According to ML-r2SCAN meta-GGA, monoclinic lanthanum(III) phosphate has a conduction-band effective mass of 19.8 m0.
According to ML-r2SCAN meta-GGA, VCr2NbSi (R3m) has a predicted energy gap of 0.00 eV.
According to ML-r2SCAN meta-GGA, HgGa₂SnAs₄(101) surface (I4̄, No. 82) has a surface formation energy of 0.62 J/m2.
According to ML-r²SCAN+rVV10, C₁₂H₁₄BiBr₅N₂ (P2₁/c, No. 14) has a conduction-band effective mass of 2.59 m0.